Estimated by a model fitted to DFT

Fm-3m Ir2P(100) on Fm-3m Al(111) by ML-predicted r2SCAN+rVV10 → work of separation 5.59 J/m²
KNbO3 (010) [Amm2]/AlF3 (11-20) [R-3c] stack by ML-predicted r2SCAN+rVV10 → work of separation 1.34 J/m²
Im-3m Mo(110) on C2/m BaBiO3(010) by ML-predicted r2SCAN+rVV10 (remark: this method failed a lab check: work of separation) → work of separation 3.43 J/m²
Pm-3m PrHg(110) on I-4 Ni3P(110) by ML-predicted r2SCAN+rVV10 → work of separation 2.5 J/m²
ScPt3 (110) [Pm-3m]/K2Te (110) [Fm-3m] stack by ML-predicted r2SCAN+rVV10 (remark: this method failed a lab check: work of separation) → work of separation 1.48 J/m²
Nb3B2 (111) [P4/mbm]/MgSiAs2 (110) [I-42d] stack by ML-predicted r2SCAN+rVV10 (remark: this method failed a lab check: work of separation) → work of separation 2.93 J/m²
SrBiO3 (011) [P21/c]/B6As (0001) [R-3m] stack by ML-predicted r2SCAN+rVV10 → work of separation 3.59 J/m²
K (110) bonded to zircon-type HfSiO4 (100) by ML-predicted r2SCAN+rVV10 (remark: this method failed a lab check: a work of adhesion's change between two substrates) → work of separation 0.69 J/m²
Sb2Te (0001) [P-3m1]/Sr2ZnN2 (001) [I4/mmm] stack by ML-predicted r2SCAN+rVV10 (remark: this method failed a lab check: work of separation) → work of separation 0.55 J/m²
Ti2InN (0001) [P63/mmc]/BaCO3 (001) [Pnma] stack by ML-predicted r2SCAN+rVV10 (remark: this method failed a lab check: work of separation) → work of separation 0.4 J/m²
Na (110) [Im-3m]/CoSi (110) [P213] stack by ML-predicted r2SCAN+rVV10 → work of separation 1.5 J/m²
P4/mbm Nb3Si2(110) on Im-3m Nb(110) by ML-predicted r2SCAN+rVV10 → work of separation 4.33 J/m²
TaRu (110) [P4/mmm]/FePt (101) [P4/mmm] stack by ML-predicted r2SCAN+rVV10 → work of separation 4.56 J/m²
Zr3Si (110) [P42/n]/Rh (110) [Fm-3m] stack by ML-predicted r2SCAN+rVV10 → work of separation 5.72 J/m²
BaPd (111) [Cmcm]/Sr2NBr (10-11) [R-3m] stack by ML-predicted r2SCAN+rVV10 (remark: this method failed a lab check: work of separation) → work of separation 0.51 J/m²
Fm-3m Al(111) on I4/mmm La2BiO2(101) by ML-predicted r2SCAN+rVV10 → work of separation 1.26 J/m²
P-3m1 Ti2O(01-11) on Pmmn RuB2(110) by ML-predicted r2SCAN+rVV10 → work of separation 4.06 J/m²
TaN (100) [Fm-3m]/K2HgO2 (001) [I4/mmm] stack by ML-predicted r2SCAN+rVV10 (remark: this method failed a lab check: work of separation) → work of separation 0.48 J/m²
ScPd3 (110) [Pm-3m]/Pd3B (001) [Pnma] stack by ML-predicted r2SCAN+rVV10 → work of separation 3.07 J/m²
Au (111) [Fm-3m]/WTe2 (001) [Pmn21] stack by ML-predicted r2SCAN+rVV10 → work of separation 0.64 J/m²
P63/mmc Ti3Al(0001) on P4mm PbTiO3(100) by ML-predicted r2SCAN+rVV10 (remark: this method failed a lab check: work of separation) → work of separation 2.88 J/m²
Pm-3m SrTiO3(110) on P31c Si3N4(10-10) by ML-predicted r2SCAN+rVV10 → work of separation 2.89 J/m²
P4/mbm Hf3Ge2(100) on P42/mnm CrO2(100) by ML-predicted r2SCAN+rVV10 → work of separation 3.78 J/m²
KMgH3 (100) [Pm-3m]/CaO (100) [Fm-3m] stack by ML-predicted r2SCAN+rVV10 → work of separation 0.26 J/m²
Li2AgSb (110) [F-43m]/ScN (100) [Fm-3m] stack by ML-predicted r2SCAN+rVV10 → work of separation 0.72 J/m²
NbGa3 (112) [I4/mmm]/LuIr2 (110) [Fd-3m] stack by ML-predicted r2SCAN+rVV10 → work of separation 3.74 J/m²
HfSi (110) [Pnma]/InPO4 (001) [Cmcm] stack by ML-predicted r2SCAN+rVV10 (remark: this method failed a lab check: work of separation) → work of separation 2.16 J/m²
P-3m1 Ti2O(0001) on I-43m Pd16S7(110) by ML-predicted r2SCAN+rVV10 → work of separation 4.76 J/m²
PrPt2 (110) [Fd-3m]/AlN (11-20) [P63mc] stack by ML-predicted r2SCAN+rVV10 (remark: this method failed a lab check: work of separation) → work of separation 2.19 J/m²
Cs (100) [Im-3m]/AlTi4N3 (0001) [P63/mmc] stack by ML-predicted r2SCAN+rVV10 → work of separation 1.01 J/m²
LaNbO4 (110) [C2/c]/BiNbO4 (110) [Pnna] stack by ML-predicted r2SCAN+rVV10 → work of separation 1.22 J/m²
ScGe2 (010) [Cmcm]/Nb3S4 (10-10) [P63/m] stack by ML-predicted r2SCAN+rVV10 → work of separation 1.65 J/m²